| Compound | Space group | System | Method | Remark | Result |
|---|---|---|---|---|---|
| Ge27Sb23Te40S10 glass | - | - | ML-r2SCAN+D3 | a learned potential made the glass | formation energy per atom (ΔE_f) 0.0 eV/atom |
| TlBrF2 | C2/m, no. 12 | - | ML-r2SCAN | - | high-frequency dielectric constant 3.4 |
| Dy12Si5S28 | P1, no. 1 | - | ML-r2SCAN+rVV10 | - | formation energy from the elements -1.9 eV/atom |
| Te19Ag4Se77 glass | - | - | ML-r2SCAN with HSE06's shift | a learned potential made the glass; this method failed a lab check | estimated Tauc gap energy E_T 0.9 eV |
| Ge89H11 glass (density 2.139 g/cm³) | - | - | ML-r2SCAN+rVV10 | a learned potential made the glass | Young's modulus of elasticity 84 GPa |
| Pd9TaLi6 | P4/mmm, no. 123 | - | ML-r2SCAN | - | estimated band-gap energy 0.0 eV |
| AuAg2IrBa8(110) surface | P2/m, no. 10 | - | ML-r2SCAN | - | surface formation energy 0.4 J/m^2 |
| Hf2CaBaN4 | P2_1, no. 4 | - | ML-r2SCAN | - | hole effective mass 1.7 m_0 |
| Ge28Sb23Te49 glass | - | - | ML-r2SCAN+D3 | a learned potential made the glass | formation energy per atom (ΔE_f) 0.0 eV/atom |
| HfTe2O6 | P2_1/c, no. 14 | Hf(i) | ML-HSE06 | further charges may be stable | (0/+) donor level above the valence band 3.3 eV |
| SnPt2Sc(10-10) surface | P6_3/mmc, no. 194 | - | ML-RPBE | - | DFT-RPBE adsorption energy E_ads of O -0.8 eV |
| NbAgBr6 | R-3, no. 148 | - | ML-r2SCAN+rVV10 | - | electron band mass 1.3 m_0 |